{"compound": "GaAs0.6875Sb0.3125–Al0.1875Ga0.8125As heterointerface grown on GaAs(001)", "method": "ML-HSE06 with spin–orbit coupling", "remark": "this method failed a lab check", "electron barrier from the first layer into the second [eV]": 0.05}
{"compound": "In0.1875Al0.5625Ga0.25Sb–GaSb heterointerface grown on InP(110)", "method": "ML-HSE06 with spin–orbit coupling", "remark": "this method failed a lab check", "electron barrier from the first layer into the second [eV]": 0.02}
{"compound": "In0.1875Al0.0625Ga0.75N/Al0.6875Ga0.3125N on AlN(0001)", "method": "ML-HSE06 with spin–orbit coupling", "remark": "this method failed a lab check", "electron barrier from the first layer into the second [eV]": 1.39}
{"compound": "InAs0.9375Sb0.0625–GaAs0.5625Sb0.4375 heterointerface grown on GaAs(001)", "method": "ML-HSE06 with spin–orbit coupling", "remark": "this method failed a lab check", "electron barrier from the first layer into the second [eV]": 0.76}
{"compound": "In0.125Ga0.875As–Hg0.3125Zn0.6875S heterointerface grown on GaAs(001)", "method": "ML-HSE06 with spin–orbit coupling", "remark": "this method failed a lab check", "electron barrier from the first layer into the second [eV]": -0.25}
{"compound": "GaAs0.4375Sb0.5625–In0.9375Ga0.0625P heterointerface grown on GaAs(001)", "method": "ML-HSE06 with spin–orbit coupling", "remark": "this method failed a lab check", "electron barrier from the first layer into the second [eV]": -0.32}
{"compound": "Si–In0.625Ga0.375P heterointerface grown on GaAs(001)", "method": "ML-HSE06 with spin–orbit coupling", "remark": "this method failed a lab check", "electron barrier from the first layer into the second [eV]": 0.61}
{"compound": "AlAs0.0625P0.9375/AlAs0.375P0.625 on GaAs(001)", "method": "ML-HSE06 with spin–orbit coupling", "remark": "this method failed a lab check", "electron barrier from the first layer into the second [eV]": 0.13}
{"compound": "In0.4375Al0.375Ga0.1875As–In0.75Al0.25As0.25P0.75 heterointerface grown on GaAs(001)", "method": "ML-HSE06 with spin–orbit coupling", "remark": "this method failed a lab check", "electron barrier from the first layer into the second [eV]": 0.07}
{"compound": "Al0.875Ga0.125As0.1875P0.8125–In0.5Ga0.5As0.6875P0.3125 heterointerface grown on AlAs0.625P0.375(001)", "method": "ML-HSE06 with spin–orbit coupling", "remark": "this method failed a lab check", "electron barrier from the first layer into the second [eV]": 0.03}
{"compound": "In0.5625Al0.4375As–AlAs0.875Sb0.125 heterointerface grown on AlAs0.6875Sb0.3125(001)", "method": "ML-HSE06 with spin–orbit coupling", "remark": "this method failed a lab check", "electron barrier from the first layer into the second [eV]": 0.20}
{"compound": "GaAs0.1875Sb0.8125–MgS0.5Se0.5 heterointerface grown on GaAs(110)", "method": "ML-HSE06 with spin–orbit coupling", "remark": "this method failed a lab check", "electron barrier from the first layer into the second [eV]": 0.44}